These calculated values have been blurred a little, so none is exact

## beta-Ga2O3, C_{O}–H_{i} pair
approximate HSE06 hybrid DFT results
(−/+) transition level above the valence band: 2.11 eV

## monoclinic ZrO2, Nb_{Zr}–V_{O} pair
approximate HSE06 hybrid DFT results
pair binding energy ((Nb_{Zr}–V_{O})′′′ from Nb_{Zr}′ + V_{O}′ + e⁻, positive = bound): 0.07 eV

## α-Al2O3 in R-3c, Ca on Al's site next to N on O's site
approximate HSE06 hybrid DFT results
remark: Ca_Al–N_O(+4) can rearrange into a lower defect; Ca_Al–N_O(+4) may not be converged; the host may rearrange around Ca_Al–N_O(+2); the host may rearrange around Ca_Al–N_O(+4)
(2+/4+) transition level above the valence band: 0.16 eV

## Si2N2O in Cmc2_1, migration of the arsenic interstitial, orthorhombic, 1+ charge state
approximate HSE06 hybrid DFT results
remark: At the highest saddle the closed shell isn't the lowest electronic state; If the spin changes on the way, to 2 unpaired electrons, the barrier in r2SCAN could be as low as 0.53 eV; If the spin changes on the way, to 2 unpaired electrons, the barrier in HSE06 could be as low as 0.58 eV
migration energy along [0 0 1]: 1.13 eV

## diamond-cubic Ge in Fd-3m, V_{Ge}–V_{Ge} pair
approximate HSE06 hybrid DFT results
(4−/3−) transition level above the valence band: 0.54 eV

## wurtzite BeO, V_{Be}–H_{i} pair
approximate HSE06 hybrid DFT results
pair binding energy ((V_{Be}–H_{i})^• from V_{Be}^× + H_{i}^•, positive = bound): 2.21 eV

## m-HfO2, Sn_{Hf}–O_{i} pair
approximate HSE06 hybrid DFT results
(2−/0) transition level above the valence band: 2.71 eV

## h-BN in P6_3/mmc, C_{B}–H_{i} pair
approximate HSE06 hybrid DFT results
(0/2+) transition level above the valence band: 1.46 eV

## zinc-blende ZnSe in F-43m, Cl on Se's site next to interstitial H
approximate HSE06 hybrid DFT results
remark: Cl_Se–H_i(+2) is lower with its parts further apart
(0/2+) transition level above the valence band: 1.34 eV

## cubic In2O3, Sn_{In}–Zn_{In} pair
approximate HSE06 hybrid DFT results
pair binding energy ((Sn_{In}–Zn_{In})^× from Sn_{In}^• + Zn_{In}′, positive = bound): 0.46 eV

## ZrSiO4 in I4_1/amd, migration of the carbon interstitial, zircon-type, 4+ charge state
approximate r2SCAN meta-GGA results
migration energy along [0 0 1]: 1.82 eV

## Cu2O in Pn-3m, migration of the aluminum interstitial, cuprite, 3+ charge state
approximate r2SCAN meta-GGA results
remark: r2SCAN's barrier changed by +0.39 eV from the smaller supercell to the larger, so it may not be converged in the cell's size; The lowest form's or the saddle's largest moves, in the smaller cell and then in HSE06, add up to over 0.8 Å, so HSE06's value is less sure
migration barrier in all three dimensions: 1.05 eV

## quartz (SiO2) in P3_221, Ga_{Si}–Ga_{Si} pair
approximate HSE06 hybrid DFT results
(2−/−) double acceptor level above the valence band: 3.29 eV

## cubic Y2O3 in Ia-3, Al on Y's site next to Zr on Y's site
approximate HSE06 hybrid DFT results
pair binding energy (EF at the CBM, positive = bound): 0.01 eV

## hafnon (HfSiO4), Al_{Si}–Y_{Hf} pair
approximate HSE06 hybrid DFT results
remark: the host may rearrange around Al_Si–Y_Hf(+1)
pair binding energy (EF at the VBM, positive = bound): 0.93 eV

## zinc-blende ZnS in F-43m, Cl on S's site next to Cl on S's site
approximate HSE06 hybrid DFT results
remark: the host may rearrange around Cl_S–Cl_S(0)
pair binding energy (neutral pair from neutral constituents, positive = bound): 1.02 eV